formula	space group	system	theory	remark	result
GdZn3Mn4O12	Im-3, cubic	-	ML-r2SCAN+U	-	universal anisotropic index 0.056
Y2AlTeSeBr3Cl2	C2	-	ML-r²SCAN	-	cohesive energy Ec including the spin-orbit interaction 4.10 eV atom⁻¹
GdMnS2Br	C2/m, monoclinic	-	ML-r2SCAN and PBEsol+U	-	birefringence Δn 0.204
FeVO3	Pnma	-	ML-r2SCAN+U shifted to the HSE06 gap	-	real part of the complex refractive index at 589 nm 3.04
KSm2AuS4	Cmcm, orthorhombic	-	ML-HSE06	-	mean atomic volume 24.9 Å3/atom
KRbGd2O4	P-6m2, hexagonal	-	ML-r2SCAN shifted to the HSE06 gap	-	static electronic birefringence 0.069
ScPuBr2Cl4	Pm, monoclinic	-	ML-r2SCAN+U shifted to the HSE06 gap	-	ideal solar cell efficiency for a 0.5 μm thick absorber with direct absorption only 1.1 %
Gd2CuSiI	P63/mmc	-	ML-r²SCAN	-	mean atomic volume 25.4 Å3/atom
Cu2HgSiSe4	Pmn21, orthorhombic	Al on the Si site, at the chemical potential limit most favorable to the defect	ML-r2SCAN with HSE06 band edges	further charges may be stable	E_form at the VBM (q = -1) 0.85 eV
Sn2Nb (20-1) surface	C2/m, monoclinic	-	ML-r²SCAN	-	tensile surface stress τ averaged over in-plane directions 1.16 N/m
Nb12InCo3	Pmmm, orthorhombic	-	ML-r²SCAN	-	energy of the lowest-lying plasmon 19.2 eV
ZnBeSi2O6 (130) surface	Ibam, orthorhombic	-	ML-r²SCAN	-	offset of occupied surface levels above the VB edge 0.79 eV
CaBiCuTeS2	Cmcm	-	ML-r2SCAN+rVV10 shifted to the HSE06 gap	-	birefringence (λ = 589 nm) 0.51
Si10H8Ag3ClN2O4Br2	C2/c, monoclinic	-	ML-r2SCAN+rVV10 shifted to the HSE06 gap	-	threshold energy for direct absorption of 1 per micrometer 3.24 eV
Sr3Zn2In7	Cmmm, orthorhombic	-	ML-r²SCAN	-	700–1350 nm absorption cross section per volume of a sphere in water in the small-particle limit 4.02 μm²/μm³
Nb3MgCu4	R-3m, rhombohedral	-	ML-r²SCAN	-	longitudinal sound velocity vL 5.18 km/s
I4/mmm TiAl3(112) on Pnma BaI2(100)	-	-	ML-r2SCAN+rVV10	-	interfacial dipole shift -0.03 eV
Nb4Mo2Pd3W3	P21/m	-	ML-r²SCAN	-	real part of the dielectric function at 633 nm -1.7
CrTaO2	Cmce, orthorhombic	-	ML-r2SCAN+rVV10	-	calculated density 9.2 g/cc
Sr2RuPdGe2	P-4m2, tetragonal	-	ML-r²SCAN	-	net spin moment 0.003 Bohr magnetons per atom
TaSr3Cu	I4/mmm, tetragonal	-	ML-r²SCAN	-	absorptive part of the interband relative permittivity at 3 eV 5.17
PtRuO4	Pnma, orthorhombic	-	ML-r²SCAN	-	energy separation to the next valence band of the same spin 0.007 eV
La4SbP2N	Cmcm, orthorhombic	-	ML-r2SCAN+rVV10 shifted to the HSE06 gap	-	real part of the complex refractive index at 589 nm 3.49
Cs8Zn3BeTi4O16	C2, monoclinic	-	ML-r²SCAN	-	electron DOS effective mass 0.78 m_0
Co2Ir	Fd-3m	-	ML-r²SCAN	-	modulus of elasticity in tension 313 GPa
TiIrSbO6	P-31c	-	ML-r²SCAN	-	cohesive energy Ec including the spin-orbit interaction 5.21 eV atom⁻¹
Pb2Si4O7(PO4)4	P-1, triclinic	temp. 300 K	ML-r2SCAN+U	-	wave-like tunneling share of κL in percent 33.8
NiIrGaAl	P4mm, tetragonal	-	ML-r²SCAN	-	absorptive part of the interband relative permittivity at 2 eV 12.4
C2H10Al2Ge4N2O12	P-1, triclinic	-	ML-r2SCAN+rVV10 shifted to the HSE06 gap	-	Abbe number Vd 61.0
CaIr4B6	I-42m	-	ML-r²SCAN	-	intensity reflection coefficient at 550 nm 44.4 %
Gd16Ir4In4S	F-43m, cubic	-	ML-r²SCAN	-	Fermi-level spin polarization 1 %
CaCuAg5	Fmmm, orthorhombic	-	ML-r²SCAN	-	mean atomic volume 18.9 Å3/atom